Values estimated by a neural network for materials that may not exist (not first-principles results):

Calculations on the (211) surface of Ba6ZrO8 (space group Fm-3m) (from the bulk band edges) with ML-HSE06 yield an ionization potential (IP) of 3.70 eV.
With an ML model of a learned potential, we obtain for amorphous Ge94Ta6 oxynitride with 40% N a dens. of 4.24 g cm⁻³.
With ML-r2SCAN+rVV10 with HSE06 band edges, we obtain for Pm-3m ZrRh3(110) on P-3m1 ZrS2(0001) (remark: this method failed a lab check) an Ec − EF at the interface of 0.28 eV.
Calculations on PdSr2 (space group R-3m) with ML-r2SCAN+rVV10 yield a predicted band gap of 0.00 eV.
Calculations on K2Ni3Mo13 (space group Pmma) with ML-PBEsol yield a bulk modulus K of 91 GPa.
Calculations on α-In2Se3 monolayer (tetrahedral In down) on an AuAl2 (111) electrode with ML-r2SCAN+rVV10 yield an ideal work of separation (unrelaxed) of 0.49 J m⁻².
With ML-r2SCAN+rVV10, we obtain for a-AlSiON (31.1 at.% Al, 12.1 at.% Si, 28.4 at.% O and 28.4 at.% N) (remark: a learned potential made the glass) a Young modulus of 194 GPa.
With ML-r2SCAN+rVV10, we obtain for Fm-3m TiN(100) on Pmn21 AgCd2GaS4(100) (remark: this method failed a lab check) a work per unit area to separate the interface into two free surfaces of 0.79 J m⁻².
With ML-HSE06 with spin–orbit coupling, we obtain for the junction between In0.4375Al0.125Ga0.4375P and In0.5Ga0.5As0.875Sb0.125, strained to InP (001) (remark: this method failed a lab check) a valence-band edge of the first layer above that of the second layer of -0.47 eV.
Calculations on the junction between PbZrO3 and SrHf0.75Ti0.25O3, strained to PbZrO3 (001) with an ML model of a dielectric-dependent hybrid with spin–orbit coupling (remark: this method failed a lab check) yield a valence-band edge of the first layer above that of the second layer of 0.99 eV.
Calculations on Al6Mg4O12Te (space group I-43m) with ML-r2SCAN yield an ion-clamped dielectric constant of 2.83.
Calculations on Fm-3m Au(111) on P-1 Mg2V2O7(001) with ML-r2SCAN+rVV10 with HSE06 band edges (remark: this method failed a lab check) yield an Ec − EF at the interface of 0.76 eV.
With ML-r2SCAN, we obtain for Ca3Cu8Ni4P6 (space group Imm2) an unscreened plasma frequency of 3.06 eV.
With ML-r2SCAN, we obtain for CIr2O(0001) (space group R-3m) a surface formation energy of 0.44 J m⁻².
With ML-r2SCAN, we obtain for OSb2Ta7 (space group I4/mmm) a ΔEf of -0.43 eV per atom.
Calculations on Au5Ga6Ge2La2Mn2(331) (space group F-43m) with ML-r2SCAN yield a surface formation energy of 0.93 J m⁻².
Calculations on a P63/mmc MoS2 (0001)/P3121 Te (10-10) stack with ML-r2SCAN+rVV10 (remark: this method failed a lab check) yield a work per unit area to separate the interface into two free surfaces of 0.26 J m⁻².
With ML-r2SCAN, we obtain for AsFrH (space group C2/m) a high-frequency dielectric constant ε∞ (r2SCAN) of 4.67.
With ML-r2SCAN+rVV10, we obtain for a-Ge-Ta-Te-As (24 at.% Ta, 22 at.% Te and 17 at.% As, balance Ge) (remark: a learned potential made the glass) a Young modulus of 57 GPa.
Calculations on the junction between Ba0.5Pb0.5Hf0.75Ti0.25O3 and La0.5Bi0.5LuO3, strained to CaHfO3 (001) with an ML model of a dielectric-dependent hybrid with spin–orbit coupling (remark: this method failed a lab check) yield a valence-band edge of the first layer above that of the second layer of -0.51 eV.
With ML-r2SCAN, we obtain for AgRh(SO4)2 (space group C2/m) a hole effective mass of 3.4 m_e.
With ML-r2SCAN, we obtain for Ni3TiZn2 (space group P4/mmm) a ΔEf of -0.32 eV per atom.
Calculations on amorphous tellurium zinc oxide (Te0.82Zn0.18O1.82) with ML-r2SCAN with HSE06's shift (remark: a learned potential made the glass; this method failed a lab check) yield a predicted E_Tauc of 3.65 eV.
Calculations on a Pm-3m ThTe (110)/I4/mmm Sr2ZnN2 (110) stack, coincidence cell 3 with ML-r2SCAN+rVV10 (remark: this method failed a lab check) yield a work per unit area to separate the interface into two free surfaces of 1.52 J m⁻².
With ML-r2SCAN+rVV10, we obtain for amorphous Hf78B22 oxide (remark: a learned potential made the glass) a formation energy of -3.50 eV per atom.
With ML-r2SCAN, we obtain for a film of ErS on SiGe (110) an interfacial energy σ of 0.62 J m⁻².
With ML-r2SCANh, we obtain for ZnCN2 (space group I-42d) (remark: without LO-TO splitting) a highest phonon wavenumber at q = 0 (without LO–TO splitting) of 2234 cm⁻¹.
Calculations on the neutral tin vacancy (V_Sn) in C2Sn2Ti3 (space group P-3m1) (Sn-rich growth conditions) with ML-r2SCAN yield a defect formation energy of 0.79 eV.
With ML-r2SCAN+U, we obtain for CuSiTe3 (space group Pmma) a bulk modulus K of 22.0 GPa.
With ML-r2SCAN+U and HSE06, we obtain for gallium fluoride (space group P6322) a static k value of 6.07.
With ML-HSE06 with spin–orbit coupling, we obtain for Al0.125Ga0.875Sb/In0.125Al0.875Sb on ZnTe(110) (remark: this method failed a lab check) a conduction-band edge of the second layer above that of the first layer of 0.19 eV.
With ML-HSE06 with spin–orbit coupling, we obtain for the junction between Al0.1875Ga0.8125Sb and In0.3125Al0.6875As0.125P0.875, strained to In0.875Al0.125As (001) (remark: this method failed a lab check) a conduction-band edge of the second layer above that of the first layer of -0.43 eV.